Q: What does ML-r²SCAN with HSE06 band edges give for a Mg substitutional on As (Mg_As) in As3Sr2Zn2 (C2/m) (in the growth limit that most favours this defect) (remark: further charges may be stable)?
A: The formation energy with the Fermi level at midgap is 2.3 eV.

Task: estimate the ML-r²SCAN+rVV10 with HSE06 band edges result for a P substitutional on S (P_S) in Cs2Ni3S4 (P6_3/mmc) (in the growth limit that most favours this defect) (remark: further charges may be stable).
Answer: formation energy with the Fermi level at midgap 1.3 eV

Task: estimate the ML-r²SCAN with HSE06 band edges result for K on Rb's site in RbAlSiO4 (Pna21) (in the growth that favours it most) (remark: further charges may be stable).
Answer: formation energy with the Fermi level at midgap 0.0 eV

Q: What does ML-r²SCAN with HSE06 band edges give for an Al substitutional on Mg (Al_Mg) in Mg5S4Se (I4/mmm) (in the growth limit that most favours this defect) (remark: further charges may be stable)?
A: The formation energy with the Fermi level at midgap is 0.1 eV.

Task: estimate the ML model of the study of a defect (r²SCAN+rVV10, against HSE06's band edges) result for H in an interstitial position (H_i) in As3In4P (P-43m) (remark: further charges may be stable).
Answer: ΔHf of the defect at EF = E_VBM + Eg/2 in its most favorable growth limit 1.4 eV

Q: What does ML-r²SCAN with HSE06 band edges give for a Zn substitutional on Zr (Zn_Zr) in BaO3Zr (R-3c) (in the growth limit that most favours this defect) (remark: further charges may be stable)?
A: The formation energy with the Fermi level at midgap is 0.1 eV.

Task: estimate the ML-r²SCAN with HSE06 band edges result for an As substitutional on S (As_S) in Al4S7Sn (Pmn2_1) (in the growth limit that most favours this defect) (remark: further charges may be stable).
Answer: formation energy with the Fermi level at midgap 1.0 eV

Task: estimate the ML model of the study of a defect (r²SCAN, against HSE06's band edges) result for a Cr substitutional on In (Cr_In) in BInP2 (P-4m2) (remark: further charges may be stable).
Answer: ΔHf of the defect at EF = E_VBM + Eg/2 in its most favorable growth limit 1.1 eV

Q: What does ML-r²SCAN with HSE06 band edges give for interstitial Ge in Sr2Ge (Pnma) (in the growth that favours it most) (remark: further charges may be stable)?
A: The formation energy with the Fermi level at midgap is 1.6 eV.

Task: estimate the ML-r²SCAN with HSE06 band edges result for a Se interstitial (Se_i) in AlAsCdSe (P3m1) (in the growth limit that most favours this defect) (remark: further charges may be stable).
Answer: formation energy with the Fermi level at midgap 2.3 eV

Q: What does an ML model of the study of a defect (r²SCAN, against HSE06's band edges) give for Cl in an interstitial position (Cl_i) in Ga5La3O12 (Ia-3d) (remark: further charges may be stable)?
A: The ΔHf of the defect at EF = E_VBM + Eg/2 in its most favorable growth limit is 5.2 eV.

Q: What does an ML model of the study of a defect (r²SCAN+rVV10, against HSE06's band edges) give for a Cu substitutional on Pb (Cu_Pb) in PbS (Pnma) (remark: further charges may be stable)?
A: The ΔHf of the defect at EF = E_VBM + Eg/2 in its most favorable growth limit is 0.7 eV.

Task: estimate the ML-r²SCAN+rVV10 with HSE06 band edges result for a Mg substitutional on Cd (Mg_Cd) in CdTe (P6_3mc) (in the growth limit that most favours this defect) (remark: further charges may be stable).
Answer: formation energy with the Fermi level at midgap 0.0 eV

Task: estimate the ML-r²SCAN with HSE06 band edges result for a Tc substitutional on Au (Tc_Au) in Au3Bi4Tm3 (I-43d) (in the growth limit that most favours this defect) (remark: further charges may be stable).
Answer: formation energy with the Fermi level at midgap 2.8 eV

Q: What does ML-r²SCAN with HSE06 band edges give for F on O's site in CaSiO3 (Pnma) (in the growth that favours it most) (remark: further charges may be stable)?
A: The formation energy with the Fermi level at midgap is 0.4 eV.

Task: estimate the ML-r²SCAN with HSE06 band edges result for a B-on-N antisite (B_N) in BFN2Sr2 (Pnma) (in the growth limit that most favours this defect) (remark: further charges may be stable).
Answer: formation energy with the Fermi level at midgap 3.0 eV

Task: estimate the ML-r²SCAN+rVV10 with HSE06 band edges result for a P interstitial (P_i) in AsIn2PSr (Pnma) (in the growth limit that most favours this defect) (remark: further charges may be stable).
Answer: formation energy with the Fermi level at midgap 2.0 eV

Task: estimate the ML-r²SCAN with HSE06 band edges result for a N substitutional on O (N_O) in yavapaiite-type BaO8P2Sn (in the growth limit that most favours this defect) (remark: further charges may be stable).
Answer: formation energy with the Fermi level at midgap 2.5 eV

Task: estimate the ML-r²SCAN with HSE06 band edges result for interstitial Rb in RbScS2 (P3m1) (in the growth that favours it most) (remark: further charges may be stable).
Answer: formation energy with the Fermi level at midgap 2.5 eV

Task: estimate the ML model of the study of a defect (r²SCAN, against HSE06's band edges) result for Be in an interstitial position (Be_i) in Al3CdSb3Te (Pmm2) (remark: further charges may be stable).
Answer: ΔHf of the defect at EF = E_VBM + Eg/2 in its most favorable growth limit 2.4 eV

Q: What does ML-r²SCAN+rVV10 with HSE06 band edges give for an As substitutional on P (As_P) in BaP3 (C2/m) (in the growth limit that most favours this defect) (remark: further charges may be stable)?
A: The formation energy with the Fermi level at midgap is 0.0 eV.

Task: estimate the ML-r²SCAN with HSE06 band edges result for a Be substitutional on B (Be_B) in BGeLaO5 (P3_1) (in the growth limit that most favours this defect) (remark: further charges may be stable).
Answer: formation energy with the Fermi level at midgap -0.4 eV

Q: What does ML-r²SCAN with HSE06 band edges give for an I substitutional on O (I_O) in Bi6HfO16P2 (C2) (in the growth limit that most favours this defect) (remark: further charges may be stable)?
A: The formation energy with the Fermi level at midgap is 2.3 eV.

Task: estimate the ML-r²SCAN+rVV10 with HSE06 band edges result for a La substitutional on Cd (La_Cd) in Cd2Mg2Se3Te (C2) (in the growth limit that most favours this defect) (remark: further charges may be stable).
Answer: formation energy with the Fermi level at midgap 1.0 eV

Task: estimate the ML-r²SCAN with HSE06 band edges result for F on Te's site in Be5Te3Se2 (I-4m2) (in the growth that favours it most) (remark: further charges may be stable).
Answer: formation energy with the Fermi level at midgap 2.4 eV

Task: estimate the ML model of the study of a defect (r²SCAN+rVV10, against HSE06's band edges, with one trapped carrier's self-interaction removed) result for Si on Al's site in AlTeAt (Pnma) (remark: further charges may be stable).
Answer: ΔHf of the defect at EF = E_VBM + Eg/2 in its most favorable growth limit 1.0 eV

Task: estimate the ML-r²SCAN+rVV10 with HSE06 band edges result for Al on Zn's site in Zn2TeSe (I-42d) (in the growth that favours it most) (remark: further charges may be stable).
Answer: formation energy with the Fermi level at midgap 0.2 eV

Task: estimate the ML model of the study of a defect (r²SCAN, against HSE06's band edges) result for Ir in an interstitial position (Ir_i) in GeSi7 (P-43m) (remark: further charges may be stable).
Answer: ΔHf of the defect at EF = E_VBM + Eg/2 in its most favorable growth limit 3.4 eV

Task: estimate the ML-r²SCAN with HSE06 band edges result for Ca on Ge's site in CaGe4Se9 (C2) (in the growth that favours it most) (remark: further charges may be stable).
Answer: formation energy with the Fermi level at midgap 2.1 eV

Q: What does ML-r²SCAN with HSE06 band edges give for a Sr interstitial (Sr_i) in As2Sr2Zn (Cmc2_1) (in the growth limit that most favours this defect) (remark: further charges may be stable)?
A: The formation energy with the Fermi level at midgap is 2.5 eV.

Task: estimate the ML-r²SCAN+rVV10 with HSE06 band edges result for a Co substitutional on Ge (Co_Ge) in GeSi (C2/m) (in the growth limit that most favours this defect) (remark: further charges may be stable).
Answer: formation energy with the Fermi level at midgap 2.6 eV

Q: What does ML-r²SCAN with HSE06 band edges give for a Mg substitutional on Si (Mg_Si) in AlAs4LiSi2 (Pna2_1) (in the growth limit that most favours this defect) (remark: further charges may be stable)?
A: The formation energy with the Fermi level at midgap is 1.0 eV.